{"formula": "La3AlO6", "sg": "P-1", "xc": "ML-r2SCAN", "dimensionless Fröhlich coupling strength for electrons": 3.20}
{"formula": "AlGeCN", "sg": "No. 160", "xc": "ML-r2SCAN", "estimated minimum direct energy gap [eV]": 3.02}
{"formula": "SrNi4Zn8", "sg": "No. 139", "xc": "ML-r2SCAN", "ρλ figure of merit along the worst transport axis [×10⁻¹⁶ Ω m²]": 17.0}
{"formula": "Cu5Au2Al2", "sg": "No. 12", "xc": "ML-r2SCAN", "interband contribution to ε2 at 1.25 eV": 23.2}